TiO2(110) [P4_2/mnm]/Ge(110), coincidence cell 2 was studied in ML-r2SCAN+rVV10 with HSE06 band edges, where its valence band offset (TiO2 relative to Ge) equals -2.9 eV.
Within ML-r2SCAN, the Ba-Ni-Pd-Au compound Ba8NiPdAu2 (P2/m) is found to have a modulus of rigidity (G) of 7 GPa.
Within ML-r2SCAN, the (1-10) C14H17N5O surface (P-1) is found to have an E_surf of 0.1 J/m^2.
a PbSe(110)/hexagonal MoTe2(0001) junction was studied in ML-r2SCAN+rVV10 (remark: this method failed a lab check), where its work of separation (WoS) equals 0.3 J/m^2.
Cmcm ZrGe2(021) on R-3m RbErS2(10-11), fit 2 was studied in ML-r2SCAN+rVV10 (remark: this method failed a lab check), where its work of separation (WoS) equals 0.5 J/m^2.
ScCa2 (P4/nmm) was studied in ML-r2SCAN, where its estimated energy band gap equals 0.0 eV.
V(Nb) in orthorhombic bismuth calcium niobate was studied in ML-DD-RSH-CAM (remark: further charges may be stable), where its (0/−) defect level above the top of the valence band equals 1.9 eV.
Within ML-r2SCAN+rVV10, the rubidium praseodymium cadmium telluride RbPrCdTe3 (Cmcm) is found to have a conduction-band effective mass of 0.6 m0.